Surrogate-model predictions

With ML-predicted HSE06, we obtain for a Na–Zn defect pair (Na_i–Zn_Y) in bixbyite Y2O3 a complex binding energy (neutral defects, energy cost of separating the pair) of 5.26 eV.
With estimated HSE06, we obtain for a Li–Fe defect pair (Li_i–Fe_i) in diamond cubic Si a complex binding energy ((Fe_i–Li_i)^{+} from Fe_i^{0} + Li_i^{+}, energy cost of separating the pair) of 0.17 eV.
With ML-estimated HSE06, we obtain for a vacancy of Zn next to interstitial Cr in InGaZnO4 (space group P2/m) (an ordered alloy) a complex binding energy ((V_Zn–Cr_i)^{2+} from V_Zn^{-} + Cr_i^{3+}, energy cost of separating the pair) of 4.32 eV.
With estimated HSE06, we obtain for a Ti–Ca defect pair (Ti_In–Ca_In) in bixbyite In2O3 (space group Ia-3) a complex binding energy (Fermi level in the middle of the gap, energy cost of separating the pair) of 0.57 eV.
Calculations on a Sc–Hf defect pair (Sc_Ga–Hf_Ga) in CuAu-I ordered In0.5Ga0.5As (space group P-4m2) (chemically ordered alloy) with ML-HSE06 yield a complex binding energy (Fermi level in the middle of the gap, energy cost of separating the pair) of 0.03 eV.
Calculations on Li on Hf's site next to W on Hf's site in HfO2 (space group Pca21) with estimated HSE06 yield a complex binding energy (Fermi level at the host's own trapped hole's level, energy cost of separating the pair) of 0.14 eV.
With estimated HSE06, we obtain for a Be–Si defect pair (Be_i–Si_Ga) in wurtzite GaN (space group P63mc) a complex binding energy (neutral defects, energy cost of separating the pair) of -0.2 eV.
Calculations on a Fe–Ga defect pair (Fe_i–Ga_O) in cubic Sc2O3 with surrogate HSE06 yield a complex binding energy ((Ga_O–Fe_i)^{7+} from Ga_O^{5+} + Fe_i^{2+}, energy cost of separating the pair) of -1.57 eV.